Estimates, from a fitted model

# ML-estimated band gap energy [eV]; ML-estimated static dielectric constant; ML-estimated bulk modulus K [GPa]; ML-estimated Debye temperature θ_D [K]; ML-estimated thermal conductivity κ [W/m·K]
Na3Sb0.98Nb0.02O4 = 3.85, 9, 74, 460, 4.07
Si2Bi7Br3O13 = 3.10, 30, 57, 240, 0.97
TbSe2 = 0.88, 20, 80, 250, 9.8
Cs2AgYCl6 (Fm-3m) = 5.37, 9, 26, 170, 0.476
GdHO2 = 5.68, 16, 100, 370, 2.90
Pr2Ti2Se2O5 (I4/mmm) = 1.32, 33, 100, 350, 2.36
Ba3N2 = 0.82, 35, 37, 160, 1.12
Co1.6Mn1.4O6Te (R-3) = 2.20, 12, 140, 440, 3.34
Na1.8K0.2ZnGe2Se6 = 2.34, 9, 23, 180, 0.84
Ba5(AlSe4)2 = 3.01, 13, 37, 200, 0.86
Cr(AgSe)3 = 0.79, 16, 43, 160, 0.305
Rb3EuV2O8 = 2.79, 11, 52, 290, 1.92
La1.99Pb0.01O2S = 4.41, 16, 100, 360, 5.7
Sr0.67La0.33TiO3 = 3.33, 200, 160, 530, 2.37
NaCl0.8Br0.2 = 7.72, 5.9, 24, 290, 3.16
Li5SnP3Se9 = 1.90, 15, 28, 210, 1.03
P0.2As0.8 = 0.36, 18, 36, 240, 4.69
Tb5AgSe8 = 1.73, 17, 66, 230, 1.13
Sr3Y2WO9 = 3.61, 21, 130, 430, 2.35
ordered Rb0.5Li1.5Se = 3.53, 8.0, 27, 280, 2.34
MnCN2 = 3.50, 10, 90, 410, 8.7
La3GeAgSe7 = 1.98, 16, 56, 230, 0.74
HgIn4Sb4Se = 0.13, 18, 47, 180, 1.83
H7P4C3Cl = 3.61, 5.0, 10, 230, 2.41